{"formula": "Pt2Cs3", "sg": "Pmma, no. 51", "xc": "ML-r2SCAN", "isochoric specific heat at 298 K [J/(g K)]": 0.156}
{"formula": "Sm2K2B2TeO10", "sg": "P21/c, no. 14", "xc": "ML-r2SCAN", "isochoric specific heat at 298 K [J/(g K)]": 0.438}
{"formula": "TiHf5Th10O32", "sg": "P2, no. 3", "xc": "ML-r2SCAN", "isochoric specific heat at 298 K [J/(g K)]": 0.260}
{"formula": "Lu2ScC3", "sg": "Immm, no. 71", "xc": "ML-r2SCAN", "isochoric specific heat at 298 K [J/(g K)]": 0.269}
{"formula": "Mg4B6O12S", "sg": "I-43m", "xc": "ML-r2SCAN", "isochoric specific heat at 298 K [J/(g K)]": 0.824}
{"formula": "TiGd2O5", "sg": "Cm, no. 8", "xc": "ML-r2SCAN", "isochoric specific heat at 298 K [J/(g K)]": 0.353}
{"formula": "Ga2ZnSe3S", "sg": "P1, no. 1", "xc": "ML-r2SCAN", "isochoric specific heat at 298 K [J/(g K)]": 0.343}
{"formula": "Cu3Si4B3S12", "sg": "I-42d, no. 122", "xc": "ML-r2SCAN", "isochoric specific heat at 298 K [J/(g K)]": 0.607}